At the ML-r2SCAN meta-GGA level, trigonal Al₂Ni₃Mo (P3̄m1, #164) shows a reflectance (λ = 650 nm) of 50.6 %.
At the ML-r2SCAN meta-GGA level, La12GaPt2 (Cm) (remark: probably metallic, and in good metals electrons carry most of the heat) shows a minimum lattice contribution to the thermal conductivity of 0.291 W/mK.
At the ML-r²SCAN shifted to the HSE06 gap level, BaCa2CdO4 (Cmcm) shows an Abbe value of 27.7.
According to ML-r2SCAN meta-GGA, tetragonal Sn₄Ni₃AuBa₂ (P4̄m2, #115) has an interband ε_2 at 2 eV of 11.2.